The following values are all machine-learning estimates of the named functional's results, rather than calculations or measurements. Some random noise has been added.

If you need the binding energy of the added interstitial for Si containing a single O interstitial attached to the dopant-decorated vacancy Te2V (remark: all defects neutral), ML-HSE gives 2.59 eV.
Within ML-HSE, the binding energy of the complex (neutral defects, energy cost of separating the pair) for In on Ge's site next to interstitial B in diamond-cubic Ge (Fd-3m) comes to 1.06 eV.
Going by ML-HSE, the association energy for neutral pair from neutral constituents (energy released on pairing) for the Zn interstitial paired with a Te atom occupying an O lattice site in bixbyite indium(III) oxide (Ia-3, #206) should be about 0.4 eV.
What does ML-r²SCAN give for the minimum segregation energy (interface minus semiconductor interior, at the most favourable site) of substitutional S on the Si site at the plane of contact between Ti and Si(110) (remark: an idealized interface)? about -3.3 eV.
Method: ML-HSE; property: incremental binding energy (separate cluster and interstitial minus the combined complex, all neutral); structure: a single S2V defect in diamond-cubic Ge (Fd-3m) after capturing interstitial Mn; value: 3.05 eV.
ML-HSE pairing energy for neutral pair from neutral constituents (energy cost of separating the pair) for the manganese interstitial next to a chromium-on-silicon substitution (Mn_i–Cr_Si) in zinc blende SiGe (alloy in an ordered configuration): 2.3 eV.
In this work, the segregation energy (energy change on moving the dopant from inside the semiconductor to its most stable interface site) for substitutional Al at the junction of LaIr2 (relaxed from COD 2310884) and Si(110) (remark: an idealized interface) at the ML-r²SCAN level is -1.2 eV.
The ML-r²SCAN segregation energy for an extra Zr atom between lattice sites sitting between the Os film and the Ge(111) surface (remark: an idealized interface) is -3.02 eV.
[ML-HSE] The binding energy (positive if they attract) (between neutral defects) for In on Ti's site next to interstitial Cr in anatase TiO2 (I41/amd) is 3.8 eV.
In the ML-r²SCAN description of a substitutional Sn atom at the boundary between Si(111) and a film of NbNi3 (relaxed from COD 1522733) (remark: an idealized interface), the best-site segregation energy is -0.1 eV.
